Estimated by a model fitted to DFT

[surrogate r²SCAN+rVV10] TiAl(101) on O-ended PtCoO2(01−11) (delafossite structure) (remark: this method has passed no lab check, and failed one on pairs that react): reversible work per unit area to separate the interface into two free surfaces = 4.55 J/m^2
[surrogate r²SCAN+rVV10] monoclinic MoO₂(101̄) on a hexagonal LaZn₅(0001) substrate: work per unit area to separate the interface into two free surfaces = 2 J/m^2
[surrogate r²SCAN+rVV10] Li(110) bonded to Si-ended W5Si3-structured Mo₅Si₃(110) (remark: this method has passed no lab check, and failed one on pairs that react): reversible work per unit area to separate the interface into two free surfaces = 2.13 J/m^2
[surrogate r²SCAN+rVV10] monoclinic TaSe₃(001) on a cubic BaS(100) substrate (remark: this method failed a lab check: work of separation): work per unit area to separate the interface into two free surfaces = 0.45 J/m^2
[surrogate r²SCAN+rVV10] P63/mmc Cd(10-10) on Pmmn TaNi3(010): work per unit area to separate the interface into two free surfaces = 3.14 J/m^2
[surrogate r²SCAN+rVV10] monoclinic V₂O₅(001) on a monoclinic MnPS₃(001) substrate: work per unit area to separate the interface into two free surfaces = 0.23 J/m^2
[surrogate r²SCAN+rVV10] cubic ThSe(100) on a cubic Ni(111) substrate: work per unit area to separate the interface into two free surfaces = 2.97 J/m^2
[surrogate r²SCAN+rVV10] orthorhombic CaH₂(001) on a cubic Rb₂SnCl₆(111) substrate: work per unit area to separate the interface into two free surfaces = 0.46 J/m^2
[surrogate r²SCAN+rVV10] cubic Nb(111) on a cubic NiAl(111) substrate: work per unit area to separate the interface into two free surfaces = 3.91 J/m^2
[surrogate r²SCAN+rVV10] Fd-3m YRh2(100) on Pm-3m ScRh3(100): work per unit area to separate the interface into two free surfaces = 4.13 J/m^2
[surrogate r²SCAN+rVV10] cubic YbPd(110) on a cubic LaZn(110) substrate: work per unit area to separate the interface into two free surfaces = 2.06 J/m^2
[surrogate r²SCAN+rVV10] hexagonal Cr₂AlC(101̄0) on a cubic Cu(110) substrate: work per unit area to separate the interface into two free surfaces = 2.26 J/m^2